Output of a DFT surrogate.

ML-r²SCAN run on Al2O3/InN interface (remark: a learned potential made the glass; this method failed a lab check) finished: eWF = 4.29 eV
ML-r²SCAN run on AlSn on amorphous HfO2 (remark: a learned potential made the glass; this method failed a lab check) finished: eWF = 3.61 eV
ML-r²SCAN run on Al2O3/BaGa interface, with 4.5 O/nm² at the interface (remark: a learned potential made the glass; this method failed a lab check) finished: eWF = 3.23 eV
ML-r²SCAN run on Mo3Re on amorphous Al2O3 (remark: a learned potential made the glass; this method failed a lab check) finished: eWF = 3.98 eV
ML-r²SCAN run on ZrO2/largely disordered Ni3Zr interface (remark: a learned potential made the glass; this method failed a lab check) finished: eWF = 3.81 eV
ML-r²SCAN run on Nb3Ag on amorphous ZrO2 (remark: a learned potential made the glass; this method failed a lab check) finished: eWF = 3.90 eV
ML-r²SCAN run on SiO2/AgAu interface (remark: a learned potential made the glass; this method failed a lab check) finished: eWF = 4.21 eV
ML-r²SCAN run on HfO2/crystalline AlMo interface (remark: a learned potential made the glass; this method failed a lab check) finished: eWF = 3.74 eV